At the ML-r²SCAN+rVV10 level, α-GaGeTe (at 300 K) shows a phonon frequency below which 50% of the heat is carried of 46.9 cm^-1.
At the ML-r²SCAN+U level, SVO4 [Pm, #6] (at 300 K) shows a phonon frequency below which 50% of the heat is carried of 72.1 cm^-1.
According to ML-r²SCAN, double perovskite Sr2LaBiO6 (at 300 K) has a phonon frequency below which 50% of the heat is carried of 46.1 cm^-1.
According to ML-r²SCAN, Ba3Si2 [P43212, #96] (at 300 K) has a phonon frequency below which 50% of the heat is carried of 26.3 cm^-1.
At the ML-r²SCAN level, UBiPO7 [P-1, #2] (at 300 K) shows a phonon frequency below which 50% of the heat is carried of 39.0 cm^-1.
According to ML-r²SCAN, Mg2BaTeO6 [Cm, #8] (at 300 K) has a phonon frequency below which 50% of the heat is carried of 59.2 cm^-1.
At the ML-r²SCAN level, YCrRhO6 [P3, #143] (at 300 K) shows a phonon frequency below which 50% of the heat is carried of 69.7 cm^-1.
According to ML-r²SCAN+U, V2MoHoO6 [P1] (at 300 K) has a phonon frequency below which 50% of the heat is carried of 62.1 cm^-1.
At the ML-r²SCAN level, Na4ZrO4 [P-1, #2] (at 300 K) shows a phonon frequency below which 50% of the heat is carried of 58.5 cm^-1.
According to ML-r²SCAN, SrMgIn4O8 [R3m, #160] (at 300 K) has a phonon frequency below which 50% of the heat is carried of 50.4 cm^-1.
According to ML-r²SCAN+U, VGe3O6 [Cmmm, #65] (at 300 K) has a phonon frequency below which 50% of the heat is carried of 71.7 cm^-1.
According to ML-r²SCAN+rVV10, Cs2KEr3Cd3Se9 [Cmcm, #63] (at 300 K) has a phonon frequency below which 50% of the heat is carried of 29.3 cm^-1.
According to ML-r²SCAN, Y3CuSiS7 [P63, #173] (at 300 K) has a phonon frequency below which 50% of the heat is carried of 46.1 cm^-1.
According to ML-r²SCAN+rVV10, BaZn3Se4 [P3121, #152] (at 300 K) has a phonon frequency below which 50% of the heat is carried of 31.1 cm^-1.
At the ML-r²SCAN+U+rVV10 level, Tl2Mn3H8 [C2/m, #12] (at 300 K) shows a phonon frequency below which 50% of the heat is carried of 34.4 cm^-1.
According to ML-r²SCAN+rVV10, KYSiS4 [P21, #4] (at 300 K) has a phonon frequency below which 50% of the heat is carried of 41.5 cm^-1.